Neural-network predictions for known or invented materials (not first-principles results).

SrAg₂GeF₈ (space group P2/m) / ML-r2SCAN / elastic modulus c66: 15.7 GPa
CuSnTe (space group Fdd2) / ML-r2SCAN+rVV10 / elastic modulus c66: 23.7 GPa
MgSc3Ga4 (space group P4/mmm) / ML-r2SCAN / elastic modulus c66: 58.2 GPa
La₃Ag₂Al₉ (space group Immm) / ML-r2SCAN / elastic modulus c66: 60.0 GPa
SrAgCrTe₃ (space group P2₁/m) / ML-r2SCAN+rVV10 / elastic modulus c66: 27.1 GPa
Y₂CuSbO₇ (space group Imma) / ML-r2SCAN+U / elastic modulus c66: 101.0 GPa
Al₈Si (space group Fmm2) / ML-r2SCAN / elastic modulus c66: 31.4 GPa
EuCuOS (space group P4/nmm) / ML-r2SCAN / elastic modulus c66: 46.6 GPa
Lu₂OsBe₆ (space group Pbam) / ML-r2SCAN / elastic modulus c66: 100.4 GPa
Ti₂MnPt₃ (space group P4/mmm) / ML-r2SCAN / elastic modulus c66: 63.2 GPa
Ba₂CuH₁₂OsI₃ (space group Pnma) / ML-r2SCAN / elastic modulus c66: 11.0 GPa
TeIrSnO6 (space group P42nm) / ML-r2SCAN+U / elastic modulus c66: 183.0 GPa
Ba₄Sr₂Sb₃O₂ (space group I4/mmm) / ML-r2SCAN+rVV10 / elastic modulus c66: 31.6 GPa
Y₂Cd (space group I4/mmm) / ML-r2SCAN+rVV10 / elastic modulus c66: 32.1 GPa
LiGa(SO₄)₂ (space group C2/m) / ML-r2SCAN / elastic modulus c66: 48.2 GPa
MnSn₄In (space group I4/mcm) / ML-r2SCAN / elastic modulus c66: 23.8 GPa
ZnSi₂Ga₃ (space group Cm) / ML-r2SCAN / elastic modulus c66: 38.5 GPa
NdCoO₃ (neodymium cobaltite) (space group P4mm) / ML-r2SCAN+U / elastic modulus c66: 122.5 GPa
K2MgH2I2 (space group Pban) / ML-r2SCAN / elastic modulus c66: 8.4 GPa
Ca₃ScAl₂Pd₄ (space group Pmm2) / ML-r2SCAN / elastic modulus c66: 32.2 GPa
MgZr₅Zn₃In₃ (space group P2/m) / ML-r2SCAN / elastic modulus c66: 58.5 GPa
ZrRuSn₅ (space group P4/mmm) / ML-r2SCAN / elastic modulus c66: 35.4 GPa
NiSe₃(PO₄)₄ (space group P4̄) / ML-r2SCAN+U / elastic modulus c66: 24.8 GPa
HfCoGa₂ (space group I4mm) / ML-r2SCAN / elastic modulus c66: 100.1 GPa